According to ML-DFT (r2SCAN), Hg3In10Ir4Pd (space group P4/mbm, no. 127) has a phonon-limited resistivity at 300 K of 41.3 μΩ cm.